Surrogate-model predictions

surrogate HSE06 gives a Sc–N defect pair (Sc_Si–N_i) in 4H-CSi (remark: shallow levels aren't counted) a transition level above valence band (0/-1) of 1.58 eV.
surrogate HSE06 gives Sb interstitial migration in rhombohedral Al2O3 in R-3c (corundum, +3 charge state) a migration barrier of 3.01 eV.